Estimated by a model fitted to DFT

Compound, Functional, Remark, Interfacial work of separation [J/m^2]
orthorhombic W₂C(101) on a rhombohedral Sr₂NI(0001) substrate, estimated r2SCAN+rVV10, this method failed a lab check: work of separation, 0.65
trigonal Ag₂F(101̄0) on a MAX-phase Ti₂GaN(0001) substrate, estimated r2SCAN+rVV10, -, 4.15
L10 MnPt(110) on a tetragonal Th₂N₂Te(103) substrate, estimated r2SCAN+rVV10, this method failed a lab check: work of separation, 1.77
P63/mmc Be(0001) on R-3m GaGeTe(0001), estimated r2SCAN+rVV10, this method failed a lab check: work of separation, 0.3
α-V₃S(110) on a bcc Ta(110) substrate, estimated r2SCAN+rVV10, -, 4.08
Ta(110)/Li₂O(110) (antifluorite structure), estimated r2SCAN+rVV10, this method failed a lab check: a work of adhesion's change between two substrates, 2.05
Pb(001)/NbSi₂(0001) (C40 structure), estimated r2SCAN+rVV10, "this method has passed no lab check, and failed one on pairs that react", 1.59
cubic BaF₂(110) on a cubic GeTe(110) substrate, estimated r2SCAN+rVV10, -, 0.28
Fm-3m Al(110) on I4/mcm CoSn2(100), estimated r2SCAN+rVV10, -, 1.81
tetragonal AlInAs₂(001) [zincblende (100)] on a cubic ScNiSb(110) substrate, estimated r2SCAN+rVV10, -, 1.12
cubic LuPd(110) on a cubic TlBr(100) substrate, estimated r2SCAN+rVV10, this method failed a lab check: work of separation, 0.86
Fm-3m NbN(100) on R-3m CuGaO2(01-12), estimated r2SCAN+rVV10, this method failed a lab check: work of separation, 1.85
tetragonal NdOBr(001) on a perovskite CaSnO₃(010) substrate, estimated r2SCAN+rVV10, -, 0.46
hexagonal PtSn(101̄0) on a cubic Si(111) substrate, estimated r2SCAN+rVV10, this method failed a lab check: work of separation, 2.06
NiAl(110)/PtSi(011) (MnP structure), estimated r2SCAN+rVV10, "this method has passed no lab check, and failed one on pairs that react", 2.44
hexagonal NiSb(101̄0) on a cubic MgPd(111) substrate, estimated r2SCAN+rVV10, -, 2.14
cubic TiW(111) [bcc (111)] on a hexagonal Ta₂GaC(0001) substrate, estimated r2SCAN+rVV10, -, 4.91
tetragonal MnPd(110) on a TiSi₂(001) [Fddd] substrate, estimated r2SCAN+rVV10, -, 3.31
B2 VTc(110) on a β-TeO₃(123̄2) substrate, estimated r2SCAN+rVV10, this method failed a lab check: work of separation, 5.32
cubic BaF₂(110) on a monoclinic ScTaO₄(110) substrate, estimated r2SCAN+rVV10, -, 0.76
I4/mcm Zr2Si(101) on Fd-3m LaNi2(100), estimated r2SCAN+rVV10, -, 3.08
cubic AlP(100) on a tetragonal Cs₂HgO₂(110) substrate, estimated r2SCAN+rVV10, -, 1.39
Ga(010)/V-terminated V₂AlC(0001) (211 MAX structure), estimated r2SCAN+rVV10, "this method has passed no lab check, and failed one on pairs that react", 3.62
CsCl-type TmTl(111) on a hexagonal Hf₂S(101̄0) substrate, estimated r2SCAN+rVV10, -, 1.98